Estimated by a model fitted to DFT

According to estimated r2SCAN+rVV10, I-42d CuBSe2(101) on Fm-3m CaF2(110) has a work of separation of 0.5 J/m^2.